Learned estimates of DFT results for possibly hypothetical materials

Compound & Space group & Case & Method & Formation energy of a close antisite pair [eV] \\
\hline
Mn3ZnSnO8 & C2/m & Mn and Zn on each other's sites, charge: 0 & ML-r2SCAN+U & 0.58 \\
MgCdSn2Sb2P2 & I4/mmm & Sn and P on each other's sites, charge: 0 & ML-r2SCAN & 0.92 \\
Ag$_2$HgGa$_2$S$_5$ & Cm, No. 8 & Ag_Hg + Hg_Ag antisite pair, charge: 0 & ML-r2SCAN & -0.02 \\
B$_4$Be$_3$N & Pm$\bar{3}$m, No. 221 & Be_N + N_Be antisite pair, charge: 0 & ML-r2SCAN & 3.02 \\